Machine-learning estimates (not calculations).

ML-r2SCAN+U run on monoclinic ZrV3Bi2As2O15 in Cc, #9 finished: effective mass of electrons = 7.1 m0
ML-r²SCAN run on triclinic Ba2Ce3PI4N3 in P-1, #2 finished: effective mass of electrons = 26.1 m0
ML-r2SCAN+U run on orthorhombic Sr5YMnVO10 in Pnma, #62 finished: effective mass of electrons = 4.8 m0
ML-r2SCAN+U run on rhombohedral La2CoZrO6 (lanthanum cobalt zirconium oxide) in R-3, #148 finished: effective mass of electrons = 9.6 m0
ML-r2SCAN+rVV10 run on orthorhombic Ge5H5Cl2N3 in Fdd2, #43 finished: effective mass of electrons = 1.46 m0
ML-r²SCAN run on monoclinic Dy4Si3S12 in P2_1/c, #14 finished: effective mass of electrons = 2.51 m0
ML-r2SCAN+rVV10 run on C18Na20N6O10 in P-1 finished: effective mass of electrons = 7.8 m0
ML-r²SCAN run on ZnSc2O4 in Pnma finished: effective mass of electrons = 0.66 m0
ML-r²SCAN run on GaTe4Mo2W2S4 in C2/c finished: effective mass of electrons = 1.19 m0
ML-r²SCAN run on K3GeH7 in C2/m finished: effective mass of electrons = 0.63 m0
ML-HSE06 with spin-orbit coupling where it matters, over all directions run on monoclinic Mg3Be5ZnN6 (magnesium beryllium zinc nitride) in C2/m, #12 finished: effective mass of electrons = 0.43 m0
ML-r²SCAN run on trigonal NaKPbF6 (sodium potassium lead fluoride) in P-31c, #163 finished: effective mass of electrons = 1.21 m0
ML-r2SCAN+rVV10 run on orthorhombic Rb2TaNiS4 (rubidium tantalum nickel sulfide) in Fddd, #70 finished: effective mass of electrons = 13.4 m0
ML-r2SCAN+U run on monoclinic CrAs3O9 in P2_1/c, #14 finished: effective mass of electrons = 1.15 m0
ML-r2SCAN+U+rVV10 run on tetragonal BiWS4Cl in P4/nmm, #129 finished: effective mass of electrons = 0.47 m0
ML-r2SCAN+rVV10 run on Sn3Ge18Se8S16 in Pnma finished: effective mass of electrons = 0.58 m0
ML-r2SCAN+rVV10 run on monoclinic RbBe2In2Cl7 (rubidium beryllium indium chloride) in C2/m, #12 finished: effective mass of electrons = 0.91 m0
ML-r²SCAN run on triclinic YVAgWAu2O10 in P-1, #2 finished: effective mass of electrons = 3.1 m0
ML-r2SCAN+rVV10 run on Na2Ce10Nb5Ag3O35 in R3m finished: effective mass of electrons = 32 m0
ML-r2SCAN+rVV10 run on rhombohedral GeAs2S6 in R3, #146 finished: effective mass of electrons = 0.36 m0
ML-r2SCAN+rVV10 run on monoclinic C4H3KN2O4 in C2/c, #15 finished: effective mass of electrons = 6.7 m0
ML-r2SCAN+rVV10 run on Ba2CeLi2Se5 in C2/m finished: effective mass of electrons = 29 m0
ML-r2SCAN+rVV10 run on monoclinic AgAuI2Cl2 in C2/c, #15 finished: effective mass of electrons = 1.05 m0
ML-HSE06 with spin-orbit coupling where it matters, over all directions run on monoclinic Al2WN4 (aluminum tungsten nitride) in Pc, #7 finished: effective mass of electrons = 0.94 m0
ML-r²SCAN run on orthorhombic Bi2SnO5 (bismuth tin oxide) in Cmc2_1, #36 finished: effective mass of electrons = 0.46 m0
ML-r²SCAN run on monoclinic Na3Sb2Te2O12F in Cm, #8 finished: effective mass of electrons = 0.42 m0
ML-r2SCAN+U run on orthorhombic Mn4CuNiGe2O12 in C222, #21 finished: effective mass of electrons = 2.9 m0
ML-r²SCAN run on monoclinic KUGeS4 in P2_1/m, #11 finished: effective mass of electrons = 4.8 m0
ML-r2SCAN+rVV10 run on trigonal C5H6PN3O2 in P-3m1, #164 finished: effective mass of electrons = 4.0 m0
ML-r2SCAN+rVV10 run on K2LiSrCl5 in Cmc21 finished: effective mass of electrons = 0.53 m0
ML-r2SCAN+rVV10 run on hexagonal CsNa4KSb2 (cesium sodium potassium antimonide) in P-6m2, #187 finished: effective mass of electrons = 0.142 m0
ML-r²SCAN run on Li4Ge5O12 in P-1 finished: effective mass of electrons = 0.45 m0